| Compound | Space group | Functional | Interband ε2 (3 eV) |
|---|---|---|---|
| NiOC$_2$ | Fm$\bar{3}$m, no. 225 | ML-r2SCAN meta-GGA | 4.70 |